Surrogate-model predictions

estimated r2SCAN+rVV10 gives a Pm-3m TmMg(100)/Fd-3m SrPd2(100) junction a work of separation of 2.93 J/m².
estimated r2SCAN+rVV10 predicts that a P-3m1 CaMg2N2(0001)/Pnma SrCO3(001) junction has a work of separation of 0.76 J/m².
estimated r2SCAN+rVV10 gives Fm-3m Li2S(111) on Fm-3m PbTe(111) a work of separation of 0.31 J/m².
estimated r2SCAN+rVV10 predicts that Pm-3m MgAu(110) on P21/m Nb2Se3(10-1) has a work of separation of 0.89 J/m².
estimated r2SCAN+rVV10 gives an I4/mmm Ba2ZrO4(001)/Cmcm BaZnOS(010) junction a work of separation of 0.4 J/m².
estimated r2SCAN+rVV10 gives a Cmcm CaAg(001)/P4/nmm BiOBr(001) junction (remark: this method failed a lab check: work of separation) a work of separation of 0.7 J/m².
estimated r2SCAN+rVV10 predicts that an I-42d CuInSe2(110)/P4/nmm LaOF(100) junction has a work of separation of 1.11 J/m².
estimated r2SCAN+rVV10 gives a Fm-3m YP(100)/Pm-3m TaIr3(111) junction a work of separation of 2.64 J/m².
estimated r2SCAN+rVV10 gives an Imma BaAg2(112)/Fm-3m NiSi2(110) junction a work of separation of 1.68 J/m².
estimated r2SCAN+rVV10 predicts that P-3m1 SrMg2Bi2(0001) on Fm-3m CaO(100) has a work of separation of 0.8 J/m².
estimated r2SCAN+rVV10 predicts that Cmce KO(111) on Pnma SrCaGe(001) has a work of separation of 0.93 J/m².
estimated r2SCAN+rVV10 gives C2/c BiVO4(010) on Fd-3m C(100) a work of separation of 1.43 J/m².